These calculated values have been blurred a little, so none is exact

[approximate HSE06] α-Al2O3, C at a site normally held by Al with O at an interstitial site as its nearest neighbour: E_B (neutral) = 2.77 eV
[approximate HSE06] cubic diamond (C), nearest-neighbour configuration of Al occupying one C site and a single Mg atom replacing C: transition level for 0/-1 relative to the VBM = 1.22 eV